Learned estimates of DFT results for known or invented materials

CsRb3Sc2Cr2S8 in Imm2 | ML-r²SCAN shifted to the HSE06 gap | real part of the complex refractive index at 589 nm: 2.4
TiSc3Rb3Se8 in R-3m | ML-r²SCAN+rVV10 shifted to the HSE06 gap | real part of the complex refractive index at 589 nm: 2.9